# Approximate values from a learned model for known or invented materials

ML-r2SCAN+rVV10 predicts that Al₀.₅₂Hf₀.₃₂Sc₀.₁₆O₁.₆₆ glass (remark: a learned potential made the glass) has a density ρ of 5.71 g cm⁻³.
ML-r2SCAN+rVV10 predicts that S₀.₈₆Te₀.₁Al₀.₀₄ glass (remark: a learned potential made the glass) has a density ρ of 2.50 g cm⁻³.
ML-r2SCAN+rVV10 predicts that germanium calcium magnesium oxynitride glass (Ca/(Ge+Ca+Mg) = 0.19, Mg/(Ge+Ca+Mg) = 0.1, N/(N+O) = 0.19) (remark: a learned potential made the glass) has a density ρ of 4.18 g cm⁻³.
ML-r2SCAN+rVV10 gives Sn₀.₄Al₀.₃₄Ga₀.₁₃Si₀.₁₃O₁.₇₇ glass (remark: a learned potential made the glass) a density ρ of 4.90 g cm⁻³.
ML-r2SCAN+rVV10 predicts that silicon aluminum oxynitride glass (Al/(Si+Al) = 0.45, N/(N+O) = 0.24) (remark: a learned potential made the glass) has a density ρ of 2.81 g cm⁻³.
ML-r2SCAN+rVV10 gives amorphous Si47Zn37Co16 oxide (remark: a learned potential made the glass) a density ρ of 3.64 g cm⁻³.
ML-r2SCAN+rVV10 gives Nb₀.₅₇Al₀.₂₄La₀.₁₉O₂.₀₇ glass (remark: a learned potential made the glass) a density ρ of 4.71 g cm⁻³.
ML-r2SCAN+rVV10 predicts that Hf₀.₇₂Ti₀.₁₉Nb₀.₀₉O₂.₀₄ glass (remark: a learned potential made the glass) has a density ρ of 8.07 g cm⁻³.
ML-r2SCAN+rVV10 gives amorphous Al35Si33Ca23Ti9 oxide (remark: a learned potential made the glass) a density ρ of 2.83 g cm⁻³.
ML-r2SCAN+rVV10 gives amorphous Si87Ga10La3 oxynitride with 92% N (remark: a learned potential made the glass) a density ρ of 3.35 g cm⁻³.
ML-r2SCAN+rVV10 gives amorphous Nb90Al10 oxide (remark: a learned potential made the glass) a density ρ of 4.06 g cm⁻³.
ML-r2SCAN+rVV10 predicts that silicon barium lanthanum oxynitride glass (Ba/(Si+Ba+La) = 0.35, La/(Si+Ba+La) = 0.15, N/(N+O) = 0.55) (remark: a learned potential made the glass) has a density ρ of 4.64 g cm⁻³.
ML-r2SCAN+rVV10 gives Pb₀.₄Te₀.₂₉Bi₀.₂₂Ba₀.₀₉O₁.₄ glass (remark: a learned potential made the glass) a density ρ of 7.21 g cm⁻³.
ML-r2SCAN+rVV10 predicts that amorphous Al49Y29La22 oxide (remark: a learned potential made the glass) has a density ρ of 4.60 g cm⁻³.
ML-r2SCAN+rVV10 predicts that Si₀.₅₂B₀.₃Sr₀.₁₈O₁.₆₇ glass (remark: a learned potential made the glass) has a density ρ of 2.67 g cm⁻³.
ML-r2SCAN+rVV10 gives Ta₀.₇₁Zr₀.₂₄Si₀.₀₅O₂.₃₅ glass (remark: a learned potential made the glass) a density ρ of 6.90 g cm⁻³.
ML-r2SCAN+rVV10 gives amorphous Zr45Al40Ta15 oxide (remark: a learned potential made the glass) a density ρ of 5.26 g cm⁻³.
ML-r2SCAN+rVV10 predicts that Te₀.₆₁Se₀.₂Si₀.₁₁Sb₀.₀₈ glass (remark: a learned potential made the glass) has a density ρ of 5.08 g cm⁻³.
ML-r2SCAN+rVV10 gives Hf₀.₆₃Nb₀.₂₆Ti₀.₁₁O₂.₁₃ glass (remark: a learned potential made the glass) a density ρ of 7.50 g cm⁻³.
ML-r2SCAN+rVV10 gives amorphous Ge39As16Se45 (remark: a learned potential made the glass) a density ρ of 4.66 g cm⁻³.
ML-r2SCAN+rVV10 gives Se₀.₄₄Sn₀.₃₅Te₀.₂₁ glass (remark: a learned potential made the glass) a density ρ of 5.46 g cm⁻³.
ML-r2SCAN+rVV10 gives Ba₀.₅₄Se₀.₂₄Si₀.₂₂ glass (remark: a learned potential made the glass) a density ρ of 4.66 g cm⁻³.
ML-r2SCAN+rVV10 gives S₀.₅₈Sb₀.₄₂ glass (remark: a learned potential made the glass) a density ρ of 4.12 g cm⁻³.
ML-r2SCAN+rVV10 predicts that glassy Sn₀.₄₅Ag₀.₂₉Si₀.₂₆ (remark: a learned potential made the glass) has a density ρ of 6.43 g cm⁻³.
ML-r2SCAN+rVV10 predicts that P₀.₃₂Ge₀.₃Te₀.₂₃Si₀.₁₅ glass (remark: a learned potential made the glass) has a density ρ of 4.23 g cm⁻³.
ML-r2SCAN+rVV10 predicts that Ca₀.₅₃Zr₀.₂₈Nb₀.₁₉O₁.₅₆ glass (remark: a learned potential made the glass) has a density ρ of 4.13 g cm⁻³.
ML-r2SCAN+rVV10 predicts that As₀.₄₆Ge₀.₃₁Se₀.₂₃ glass (remark: a learned potential made the glass) has a density ρ of 4.81 g cm⁻³.
ML-r2SCAN+rVV10 gives Se₀.₅₁Sb₀.₂₅Ge₀.₂₄ glass (remark: a learned potential made the glass) a density ρ of 5.02 g cm⁻³.
ML-r2SCAN+rVV10 gives Zr₀.₇₇Ba₀.₂₃O₁.₇₇ glass (remark: a learned potential made the glass) a density ρ of 5.35 g cm⁻³.
ML-r2SCAN+rVV10 predicts that titanium gallium oxynitride glass (Ga/(Ti+Ga) = 0.33, N/(N+O) = 0.29) (remark: a learned potential made the glass) has a density ρ of 4.44 g cm⁻³.
ML-r2SCAN+rVV10 gives amorphous Si70Ni23Zr7 oxynitride with 47% N (remark: a learned potential made the glass) a density ρ of 3.34 g cm⁻³.
ML-r2SCAN+rVV10 predicts that silicon aluminum calcium oxynitride glass (Al/(Si+Al+Ca) = 0.3, Ca/(Si+Al+Ca) = 0.05, N/(N+O) = 0.48) (remark: a learned potential made the glass) has a density ρ of 2.88 g cm⁻³.